Y2Pd3Au3 (R32) / ML-r²SCAN / elastic constant (C13) 100 GPa
Al6(BSe3)5I3 (P6_3/m) / ML-r²SCAN / electron polaron mass 1.12 m_e
AgCdAsO4 (I-4) / ML-r²SCAN / r2SCAN gap without the coupling 1.12 eV
Hf3Ir7 (Immm) / ML-r²SCAN / interband ε2 (1.5 eV) 27.7
InxGa1−xAs (x = 0.375)–ZnS heterointerface, (001) orientation, at the in-plane lattice constant of AlAs0.5P0.5 / ML-HSE06 + SOC / estimated second layer's gap 2.90 eV
BaAg2P4 (Fddd) / ML-r²SCAN / interband ε2 (1 eV) 3.84
Mg2Fe(AsO4)2 (P-1) / ML-r2SCAN+U and HSE06 / strongest infrared line 777 cm-1
ThCd9Co3Ag48Sn15 (I4/mmm) / ML-r²SCAN / net magnetic moment 0.001 μB per atom